Machine-learning estimates, not calculations

SiC (space group P63mc), Sn migration by the vacancy mechanism, 4H, on Si's site, paired with a vacancy of Si, charge -1 by ML-estimated DFT-r2SCAN → migration barrier 3.67 eV
HfO2 (space group Pca21), Co migration by the interstitial mechanism, polar orthorhombic, charge +2 by ML-predicted DFT-r2SCAN → migration barrier 2.76 eV
alpha-Al<sub>2</sub>O<sub>3</sub> (space group R-3c, rhombohedral), Ca incorporated on the Al sublattice paired with Hf incorporated on the Al sublattice by surrogate DFT-HSE06 (remark: shallow levels aren't counted) → charge-state transition level (2+/1+) referenced to the VBM 0.31 eV
monoclinic ZrO<sub>2</sub>, F incorporated on the O sublattice paired with W incorporated on the Zr sublattice by estimated DFT-HSE06 (remark: shallow levels aren't counted) → charge-state transition level (1+/0) referenced to the VBM 4.5 eV